A fitted model's guesses

[ML-r²SCAN+rVV10] phosphorene monolayer on a Td-MoTe2 electrode: unrelaxed interfacial cleavage energy = 0.3 J/m2
[ML-r²SCAN+rVV10] monolayer Sb2Te3 on Ti(0001): unrelaxed interfacial cleavage energy = 4.0 J/m2